Estimates for ideal, clean interfaces

Ir(001) on Sb2O3(100) (valentinite structure) by ML-estimated r2SCAN+rVV10 (remark: this method failed a lab check: a work of adhesion's change between two substrates) -> work of separation 1.04 J/m²
YAg (100) on hexagonal La (0001) by ML-estimated r2SCAN+rVV10 -> work of separation 2.03 J/m²